Calculated results with some random noise added

## 3C-SiC (F-43m), O on C's site next to interstitial H
approximate HSE06 results
binding energy of the neutral pair: 2.86 eV

## Hf0.5Zr0.5O2 in hafnia's polar orthorhombic form, with Hf and Zr in alternate (001) planes, Sc-on-Hf substitution and one C atom in place of a host O atom on neighbouring sites
approximate HSE06 results
neutral-state association energy: 3.12 eV

## monoclinic HfO2 (P21/c), complex of a calcium atom occupying a hafnium site and an oxygen vacancy
approximate HSE06 results
energy gain upon Ca_Hf(-2) + v_O(+2) → Ca_Hf–v_O(0): 1.34 eV

## wurtzite GaN (P63mc), C_N substitutional defect with C occupying one N site as its nearest neighbour
approximate HSE06 results
association energy for C_N(-1) + C_N(0) → C_N–C_N(-1): 0.28 eV

## α-Al2O3 (R-3c), nearest-neighbour pair of one C atom in place of a host Al atom and C on the Al sublattice
approximate HSE06 results
binding energy (positive if they attract) (C_Al(+1) + C_Al(+1) → C_Al–C_Al(+2)): 1.49 eV